Machine-learning estimates, not calculations

At the ML-predicted r2SCAN+rVV10 level, the ZnO (11-20)/SrMnO3 (100) interface shows a W_sep of 2.74 J m⁻².

According to ML-predicted r2SCAN+rVV10, the W2B (101)/Sb (01-15) interface has a W_sep of 2.57 J m⁻².

At the ML-predicted r2SCAN+rVV10 level, P-3m1 Sb2Te(0001) on R-3m KErTe2(0001) (remark: this method failed a lab check: work of separation) shows a W_sep of 0.26 J m⁻².

According to ML-predicted r2SCAN+rVV10, the Li (110)/Tb (10-11) interface has a W_sep of 1.33 J m⁻².

According to ML-predicted r2SCAN+rVV10, Ibam Ba2ZnSb2(010) on I4/mmm Ba2ZrS4(001) has a W_sep of 0.89 J m⁻².

At the ML-predicted r2SCAN+rVV10 level, Pt(001) on W2B(101) (CuAl2 structure) (remark: this method has passed no lab check, and failed one on pairs that react) shows a W_sep of 5.69 J m⁻².

At the ML-predicted r2SCAN+rVV10 level, the ScGe (001)/MnPt (001) interface shows a W_sep of 3.05 J m⁻².

According to ML-predicted r2SCAN+rVV10, the TiC (100)/YH2 (111) interface has a W_sep of 2.31 J m⁻².

According to ML-predicted r2SCAN+rVV10, Pm-3m LuPd(111) on Aea2 Si2CN4(100) (remark: this method failed a lab check: work of separation) has a W_sep of 1.87 J m⁻².

At the ML-predicted r2SCAN+rVV10 level, Pm-3n Nb3Au(100) on Cmcm Ca3VN3(100) (remark: this method failed a lab check: work of separation) shows a W_sep of 1.46 J m⁻².

At the ML-predicted r2SCAN+rVV10 level, the hexagonal Co (10-10)/CsCuO (110) interface (remark: this method failed a lab check: work of separation) shows a W_sep of 0.49 J m⁻².

According to ML-predicted r2SCAN+rVV10, Ta(110) on Sr-ended SrZrO3(010) (orthorhombic perovskite structure) (remark: this method failed a lab check: a work of adhesion's change between two substrates) has a W_sep of 1.41 J m⁻².

According to ML-predicted r2SCAN+rVV10, the MgB7 (001)/Ba5Nb4O15 (0001) interface has a W_sep of 1.25 J m⁻².

According to ML-predicted r2SCAN+rVV10, the CrB (010)/NdS (100) interface has a W_sep of 2.88 J m⁻².

According to ML-predicted r2SCAN+rVV10, the Ru (10-10)/Fe3Al2Si4 (001) interface has a W_sep of 5.11 J m⁻².

According to ML-predicted r2SCAN+rVV10, Pm-3m Ba3SnO(100) on Pm-3m ScPd3(100) has a W_sep of 2.28 J m⁻².

According to ML-predicted r2SCAN+rVV10, P42/mnm MoO2(101) on P2/c YTaO4(001) (remark: this method failed a lab check: work of separation) has a W_sep of 2.48 J m⁻².

According to ML-predicted r2SCAN+rVV10, the Pt (100)/NaErS2 (0001) interface (remark: this method failed a lab check: work of separation) has a W_sep of 0.67 J m⁻².

At the ML-predicted r2SCAN+rVV10 level, the Ni (110)/Ti (0001) interface shows a W_sep of 5.8 J m⁻².

According to ML-predicted r2SCAN+rVV10, the TiSe (10-10)/Co2MnGa (110) interface has a W_sep of 2.07 J m⁻².

At the ML-predicted r2SCAN+rVV10 level, the NiSi (001)/Ca2Sn (100) interface (remark: this method failed a lab check: work of separation) shows a W_sep of 2.04 J m⁻².

According to ML-predicted r2SCAN+rVV10, the GaGeTe (0001)/Cs2GeF6 (111) interface has a W_sep of 0.15 J m⁻².

At the ML-predicted r2SCAN+rVV10 level, the Hf5Si3 (10-10)/LaCuO3 (11-20) interface shows a W_sep of 7.07 J m⁻².

At the ML-predicted r2SCAN+rVV10 level, the HoHg (110)/TaRu (101) interface shows a W_sep of 3.12 J m⁻².

According to ML-predicted r2SCAN+rVV10, the cubic GaN (110)/CdF2 (110) interface has a W_sep of 1.57 J m⁻².

At the ML-predicted r2SCAN+rVV10 level, the Pt2Te3 (0001)/Zr5Ge3 (0001) interface shows a W_sep of 1.93 J m⁻².

According to ML-predicted r2SCAN+rVV10, the CuBS2 (110)/MgTa2O6 (100) interface has a W_sep of 0.3 J m⁻².

At the ML-predicted r2SCAN+rVV10 level, Fm-3m PrH2(111) on Pm-3m YZn(111) shows a W_sep of 1.58 J m⁻².

At the ML-predicted r2SCAN+rVV10 level, the rhombohedral Ga2O3 (01-12)/BaWO4 (101) interface shows a W_sep of 0.8 J m⁻².

At the ML-predicted r2SCAN+rVV10 level, the Ni3S2 (01-12)/YZn (110) interface shows a W_sep of 2.82 J m⁻².

According to ML-predicted r2SCAN+rVV10, the MoP (10-11)/LiPd (10-11) interface has a W_sep of 2.59 J m⁻².

At the ML-predicted r2SCAN+rVV10 level, Fm-3m TiN(100) on P4/mmm NbIr(101) shows a W_sep of 2.94 J m⁻².